Estimates, from a fitted model

Columns: ML-estimated direct gap [electronvolts]; ML-estimated volume per atom [Å³]
ScGaNiO4 | 4.17 10.83
AgIn₀.₉Sn₀.₁O₂ | 2.84 14.42
CsScTiS4 | 1.84 25.4
NiYCuSe₃ | 1.05 20.4
Nd₄TiO₈ | 4.36 14.52
Fe₄H₃O₂₀P₃Zn₇ | 3.49 11.08
ReNa₂Cl₆ | 2.59 25.1
Sr₂Tl₆Al₁₀S₁₇Se₃ | 3.28 25.4
ScI3 | 2.74 38.3
RuS₁.₈Se₀.₂ | 1.72 14.99
GaS₀.₀₂Te₀.₉₈ [C2/m] | 1.55 29.9
FeN₂O₄ | 2.61 12.55
Mg₂Ga₂S₅ | 3.00 20.1
Cs₂Pb(HO)₆ | 3.82 13.32
Sn₀.₂₉In₀.₇₁S [Pnma] | 1.81 23.4
MoN3Y | 2.22 13.83
Cu₀.₇Ca₀.₃BiW₂O₈ | 2.09 13.09
Ba₂NdIrO₆ | 1.03 15.24
MoGeSe₄ | 1.13 22.4
MgP2 | 2.35 22.4
Sn₀.₅In₀.₅S | 1.57 23.6
Cd₃AsN [Pm-3m] | 0.27 18.77
K2ZrI2N4 | 3.08 24.2
NdSe₂ [P2₁/c] | 1.26 24.5
YP₅ | 1.38 20.0
Mo0.79Nb0.001S2.209 | 1.46 19.49
Sc2As3N7 | 3.72 12.68
LaH₀.₉₂I₁.₈Ir₀.₂ | 2.04 31.0
Cu₃S₂Br₂ | 1.40 20.7
Fe2O3.2S0.8Zn [Fd-3m] | 1.95 12.44
KTaS3 | 1.21 23.9
Si₀.₉₇Sb₀.₀₃ [Fd-3m] | 1.49 20.7